hexagonal V₂Cu [P6₃/mmc], (112̄0) surface | ML-DFT-r2SCAN | surface energy per unit area: 2.3 J/m²
orthorhombic La₄PdGe₃ [Pmm2], (010) surface | ML-DFT-r2SCAN | surface energy per unit area: 0.7 J/m²
Pcca BiGaO₃(001) with a R3̄m RbDyO₂(101̄1) overlayer | ML-r2SCAN+rVV10 (remark: this method failed a lab check) | W_sep: 1.0 J/m²
non-crystalline S₇₃Sn₂₇ | ML-r2SCAN+rVV10 (remark: a learned potential made the glass) | energy of formation: -0.2 eV per atom
hexagonal BaFe₄O₇ [P6₃/m] | ML-DFT-HSE06 | electronic contribution to the dielectric constant: 4.6
Al₀.₁₂₅Ga₀.₈₇₅Sb/In₀.₅₆₂₅Al₀.₄₃₇₅As, coherently strained to (001)-oriented GaSb | ML-HSE06 + SOC (remark: this method failed a lab check) | Ev(Al₀.₁₂₅Ga₀.₈₇₅Sb) - Ev(In₀.₅₆₂₅Al₀.₄₃₇₅As): 0.6 eV
Sr6Be5O15 [R32], at 300 K | ML-r2SCAN+U | isotope-pure lattice thermal conductivity (LTC): 1.3 W/(m K)
titanium carbide (100) contact to monolayer α-In₂Se₃ (tetrahedral indium down) | ML-r2SCAN+rVV10 with HSE06 band edges (remark: this method failed a lab check) | n-SBH: 0.6 eV
ScAl3C3 [R-3] | ML-DFT-HSE06 | E_form: -0.4 eV per atom
non-crystalline Zr₅₉N₄₁ (ρ = 2.899 g/cm³) | ML-r2SCAN+rVV10 (remark: a learned potential made the glass) | Young's modulus: 214 GPa
tetragonal CoPd₄Ag [P4/mmm] | ML-DFT-r2SCAN | E_form: 0.0 eV per atom
Na2(BH4)Cl [P4/nbm] | ML-r2SCAN+rVV10 | E_form: -0.8 eV per atom